Predictions of a model fitted to DFT for real and hypothetical materials (not simulated directly)

| compound | symmetry | system | functional | remark | trap level E_t − E_v (0/+1) [eV] |
|---|---|---|---|---|---|
| Na₃Hf₂Cr₂InSe₂S₈ | #12 | In interstitial | ML-HSE06 | further charges may be stable | 1.97 |
| SiS2 | P21/c | Cl on S's site | ML-r2SCAN with HSE06 band edges | further charges may be stable | 2.48 |
| ZnAl₂GeN₄ | #121 | P-on-Al substitution | ML-HSE06 | further charges may be stable | 3.49 |
| titanium oxide TiO₂ | #14 | F-on-O substitution | ML-r2SCAN with HSE06 band edges | further charges may be stable | 3.34 |
| rubidium manganese hydride Rb₂MnH₆ | #225 | antisite Mn on the Rb sublattice | ML-DD-RSH-CAM | further charges may be stable | 4.44 |
| AlN | P63mc | Mn on Al's site | ML-r2SCAN with HSE06 band edges | further charges may be stable | 1.81 |
| LaAg(SO4)2 | P-3m1 | interstitial O | ML-HSE06 | further charges may be stable | 1.09 |
| strontium copper scandium selenide SrCuScSe₃ | #11 | F-on-Se substitution | ML-r2SCAN with HSE06 band edges | further charges may be stable | 1.27 |
| Ba4Ta2O9 | P63/m | Br on O's site | ML-r2SCAN with HSE06 band edges | further charges may be stable | 4.30 |
| Sr3Sc2O6 | I4/mmm | S on O's site | ML-r2SCAN with HSE06 band edges | further charges may be stable | 0.78 |
| MgCO₃ | #167 | interstitial H | ML-HSE06 | further charges may be stable | 4.16 |
| Si | #227 | interstitial H | ML-r²SCAN | further charges may be stable | 0.72 |
| AlB₂P₃ | #44 | Si-on-B substitution | ML-HSE06 | further charges may be stable | 1.42 |
| YBS₃O₁₂ | #15 | Mg-on-Y substitution | ML-HSE06 | further charges may be stable | 0.38 |
| ordered Sn₀.₇₅Ge₀.₂₅O₂ | #71 | Sn vacancy | ML-r2SCAN with HSE06 band edges | further charges may be stable | 1.25 |
| lithium niobium oxide LiNbO₃ | #161 | Mn-on-Li substitution | ML-HSE06 | further charges may be stable | 4.56 |
| BaSi4Se9 | P321 | Si vacancy | ML-r2SCAN with HSE06 band edges | further charges may be stable | 0.62 |
| PdSeO3 | C2/m | interstitial Pd | ML-r2SCAN+rVV10 with HSE06 band edges | further charges may be stable | 1.18 |
| As2MgO5 | Pbca | O vacancy | ML-r2SCAN with HSE06 band edges | further charges may be stable | 1.60 |
| Mg2Ge2AsP3 | C2 | Mg vacancy | ML-HSE06 | further charges may be stable | 0.46 |
| La₂O₂Se | #139 | antisite Se on the O sublattice | ML-r2SCAN with HSE06 band edges | further charges may be stable | 0.45 |
| La₂OS₂ | #14 | O vacancy | ML-r2SCAN with HSE06 band edges | further charges may be stable | 2.85 |
| Ag₂SO₄ | #70 | N-on-O substitution | ML-HSE06 | further charges may be stable | 0.33 |
| cesium lanthanum selenide CsLaSe₂ | #166 | antisite Se on the La sublattice | ML-r2SCAN with HSE06 band edges | further charges may be stable | 1.08 |
| Bi₆HfO₈(PO₄)₂ | #5 | Sn-on-Bi substitution | ML-r2SCAN with HSE06 band edges | further charges may be stable | 1.95 |
| Ge₆Se₂₃S | #2 | Br-on-Se substitution | ML-HSE06 | further charges may be stable | 0.91 |
| Al2SbSe4 | P4/nnc | V on Se's site | ML-DD-RSH-CAM | further charges may be stable | 1.08 |
| ZnIn₂SiAs₄ | #121 | antisite In on the Si sublattice | ML-r2SCAN with HSE06 band edges | further charges may be stable | 0.01 |
| ordered W₀.₅Mo₀.₅S₂ | #164 | Fe-on-W substitution | ML-r2SCAN+rVV10 with HSE06 band edges | further charges may be stable | 0.24 |
| BaSnGe₃Te₉ | #188 | antisite Ge on the Sn sublattice | ML-r2SCAN with HSE06 band edges | further charges may be stable | 0.09 |
| magnesium titanium oxide Mg₂Ti₃O₈ | #186 | Sr-on-Mg substitution | ML-r2SCAN with HSE06 band edges | further charges may be stable | 1.20 |
| Ca(N₃)₂ | #11 | Si-on-N substitution | ML-HSE06 | further charges may be stable | 1.96 |